Surrogate-model predictions (not calculations).

CaFeAsSi2 [I-4m2], Fe and As on each other's sites, charge: 0; ML-r2SCAN; defect formation energy E_form of a closely spaced antisite pair 1.94 eV
Hf7WO16 [P1, #1]; ML-r2SCAN; r2SCAN electronic dielectric constant 4.98
amorphous Ga0.17Ge0.22As0.33Se0.28; ML-r²SCAN with HSE06's shift (remark: a learned potential made the glass; this method failed a lab check); estimated Tauc gap 0.86 eV
ScTaAl6 [P4/mmm, #123], (001) slab; ML-r2SCAN; surface energy 1.77 J/m2
Hf2Ti4N5 [C2/m, #12], (201) slab; ML-LDA; surface energy 2.25 J/m2
cubic ZrRh3(110) deposited on tetragonal MoSi2(001); ML-r²SCAN+rVV10 (remark: this method failed a lab check); interface separation energy 5.16 J/m2
NiTe2/ML WSSe (S side down) contact; ML-r²SCAN+rVV10; unrelaxed interfacial cleavage energy 0.29 J/m2
Pd2Si(0001) (Fe2P type)/Cd(0001) interface; ML-r²SCAN+rVV10 (remark: this method failed a lab check); work of interfacial separation per unit area 1.89 J/m2
MgBeO2 [I-42d, #122]; ML-r²SCAN, quasi-harmonic to first order; direction-averaged linear expansion coefficient αL(300 K) computed with the r2SCAN functional 5.1 ppm/°C
ScWO4 [C2/m, #12]; ML-r²SCAN+U+rVV10; bulk modulus B 222 GPa
GaY on amorphous HfO2 with 4.5 O/nm² between them; ML-r2SCAN (remark: a learned potential made the glass; this method failed a lab check); Φm,eff 3.45 eV
Th2Ag24S10ClF11 [P2_1, #4]; ML-r2SCAN; bulk modulus B 59 GPa
amorphous Si0.43Al0.36Sr0.21O1.61; an ML model of a learned potential; density ρ 2.94 g/cm3
NaYMg2S4 [P-3m1], (0001) surface; ML-r2SCAN; surface energy 0.63 J/m2
Mg4CuIn3 [P4/mmm, #123]; ML-r2SCAN; E_form -0.09 eV/atom
Ca2Ni4GaSn3 [P-4m2]; ML-r2SCAN; estimated energy gap 0.00 eV
CsCdAl2As3 [Ama2, #40]; ML-r²SCAN and r²SCAN+rVV10; static k value 13.2
PbZrO3/Y0.5Bi0.5Sc0.25Lu0.75O3 on PbZrO3(001); an ML model of a dielectric-dependent hybrid+SOC (remark: this method failed a lab check); conduction-band offset (second layer minus the first layer) 0.78 eV
BaTaAsO6 [P312, #149]; ML-r2SCAN; E_form -2.53 eV/atom
amorphous As0.38Te0.2Se0.42; ML-r²SCAN with HSE06's shift (remark: a learned potential made the glass; this method failed a lab check); estimated Tauc gap 1.14 eV
ordered ErAl2.4In1.6Mo2 [I4/mmm, #139]; ML-r2SCAN (remark: 4f levels left out); estimated energy gap 0.00 eV
non-crystalline silicon titanium germanium oxide (Ti/(Si+Ti+Ge) = 0.06, Ge/(Si+Ti+Ge) = 0.05); ML-r²SCAN+rVV10 (remark: a learned potential made the glass); density ρ 2.33 g/cm3
MgAg2Ge5Ir2Pt2Se4 [R3m], (0001) surface; ML-RPBE; DFT-RPBE adsorption energy E_ads of H -0.02 eV
cubic GaP(110) on top of orthorhombic Si2N2O(100); ML-r²SCAN+rVV10 with HSE06 band edges; valence-band offset (film minus the substrate) 1.81 eV